We used a machine-learned model to estimate what the named method would give for every value below; these are not calculations or measurements. Some random noise has been added.

Question: For the $\mathrm{C_{B}}$-$\mathrm{S_{N}}$ associate in BN (F-43m), what is the binding energy (isolated defects minus complex) for neutral defects in ML-predicted HSE06? Answer: 2.9 eV.
For a system consisting of Li on Zr's site next to interstitial Ag in HfZrO4 (Pc, an ordered alloy), the ML-predicted HSE06 binding energy (positive if they attract) (between neutral defects) is about 6.4 eV.
Based on ML-predicted HSE06, the binding energy (positive if they attract) (between neutral defects) for a Fe–Mo defect pair (Fe_Cu–Mo_i) in cuprite (Cu2O) is estimated at 2.6 eV.
Result for the (Pt_i–Sc_i) defect complex in aluminum nitride (AlN), ML-predicted HSE06 level, pairing energy for neutral pair from neutral constituents (energy cost of separating the pair): 2.76 eV.
In the case of Si on the Se site neighboring Sb on the Se site in 2H-WSe2, the binding energy (neutral defects, > 0 is attractive) from ML-predicted HSE06 is about 0.2 eV.
This section concerns a vacancy of O next to Se on O's site in cubic Y2O3 (Ia-3), whose binding energy (neutral defects, positive means attraction) in ML-predicted HSE06 is about 1.9 eV.
System: the (Fe_i + Au_i) complex in anatase titania; functional: ML-predicted HSE06; association energy for neutral pair from neutral constituents (positive if bound): about 1.75 eV.
